Machine-learning estimates, not calculations

compound	theory	remark	ideal work of separation [J m⁻²]
Ag2BaS2(0001) covered by Si(100)	surrogate r²SCAN+rVV10	-	0.96
Pm-3m UO3(110) on F-43m InP(100)	surrogate r²SCAN+rVV10	-	1.55
cubic C(110) covered by Os(0001)	surrogate r²SCAN+rVV10	this method failed a lab check: work of separation	4.9
P63/mmc Ru(0001) on P6/mmm VB2(10-11)	surrogate r²SCAN+rVV10	-	4.15
Si(110) covered by MoSi2(110)	surrogate r²SCAN+rVV10	this method failed a lab check: work of separation	2.58
Cu3Al(100) covered by NbSb2(10-1)	surrogate r²SCAN+rVV10	-	1.54
PtCoO2(0001) covered by LaCu2(0001)	surrogate r²SCAN+rVV10	-	4.87
ilmenite-type CaSnO3(01-12) covered by PdCoO2(01-12)	surrogate r²SCAN+rVV10	this method failed a lab check: work of separation	1.39
I41/amd Mo2N(001) on I4/mcm RbN3(001)	surrogate r²SCAN+rVV10	this method failed a lab check: work of separation	1.33
cubic CuI(110) covered by CuGaS2(110)	surrogate r²SCAN+rVV10	-	0.21
Fm-3m Yb(100) on Pnnm RuP2(101)	surrogate r²SCAN+rVV10	this method failed a lab check: work of separation	2.77
TiSi2(001) (Cmcm) covered by VNi3(001)	surrogate r²SCAN+rVV10	-	4.32
Pm-3n V3Si(100) on P4/mmm CoPt(101)	surrogate r²SCAN+rVV10	-	4.64
Nd2O2S(0001) covered by ScPt(110)	surrogate r²SCAN+rVV10	this method failed a lab check: work of separation	1.46
cubic CuI(110) covered by BiAlO3(11-20)	surrogate r²SCAN+rVV10	-	0.51
P63/mmc BaAgSb(10-10) on P63/mmc GaS(0001)	surrogate r²SCAN+rVV10	-	0.5